formula & space group & theory & work function [eV] \\
\hline
MgNiB3(131) & Cmcm, no. 63 & ML-r2SCAN & 4.49 \\
YRhPtIn(111) & F-43m, no. 216 & ML-r2SCAN & 3.85 \\
Pr2Rh3Si(0001) & R-3m, no. 166 & ML-r2SCAN & 2.55 \\
Hf5Pb2Rh8(011) & C2221, no. 20 & ML-r2SCAN & 4.09 \\
Ti4C3Bi(11-20) & P63/mmc, no. 194 & ML-r2SCAN & 3.49 \\
Mg3Sn2(201) & Pnma, no. 62 & ML-r2SCAN & 3.95 \\
Y3Zn12Cu2Au4(01-15) & R-3, no. 148 & ML-r2SCAN & 3.94 \\
YNi2Au3(110) & Imm2, no. 44 & ML-r2SCAN & 4.38 \\